Surrogate-model predictions

marcasite-type nickel diantimonide (010) on top of cubic CoGa (110) by ML-r2SCAN+rVV10 → interfacial work of separation 1.7 J m⁻²